Estimates from a network trained on simulations for materials that may not exist:

Within ML-r2SCAN+rVV10, RbLiZnTe$_{2}$ (I$\bar{4}$m2) is found to have a distance to the next valence band of 0.002 eV.
Within ML-DFT-r2SCAN, Rb$_{2}$Hf$_{4}$NOF$_{13}$ (P$\bar{3}$m1) is found to have a distance to the next valence band of 0.000 eV.
Within ML-r2SCAN+rVV10, KIBr4 (C2/c) is found to have a distance to the next valence band of 0.001 eV.
Within ML-DFT-r2SCAN, BaSrZn4Sb4O16 (P-1) is found to have a distance to the next valence band of 0.008 eV.
BaV2O6 (P-31m) was studied in ML-DFT-r2SCAN, where its distance to the next valence band equals 0.361 eV.
Sr$_{2}$CeThTe$_{4}$O$_{2}$ (C2) was studied in ML-r2SCAN+rVV10, where its distance to the next valence band equals 0.056 eV.
Rb$_{4}$Pa$_{3}$NbO$_{12}$ (R$\bar{3}$m) was studied in ML-DFT-r2SCAN, where its distance to the next valence band equals 0.038 eV.
Al$_{2}$Si$_{3}$Sn$_{3}$CS$_{13}$ (P1) was studied in ML-r2SCAN+rVV10, where its distance to the next valence band equals 0.157 eV.
Within ML-DFT-r2SCAN, Cs2KTa6F18 (R-3) is found to have a distance to the next valence band of 0.565 eV.
Within ML-r2SCAN+rVV10, B$_{2}$InAsTe$_{5}$ (Cmc2$_{1}$) is found to have a distance to the next valence band of 0.089 eV.
ordered SrTe$_{0.5}$S$_{0.5}$ (P6$_{3}$/mmc) was studied in ML-r2SCAN+rVV10, where its distance to the next valence band equals 0.002 eV.
In3O3P (P-6) was studied in ML-DFT-r2SCAN, where its distance to the next valence band equals 0.212 eV.